1. thallium gallium gold selenide TlGa₂AuSe₃ (space group I4̄2d, no. 122): ML-r2SCAN shear modulus 15 GPa
2. AgTaCo intermetallic (space group Cmcm, no. 63): ML-r2SCAN shear modulus 60 GPa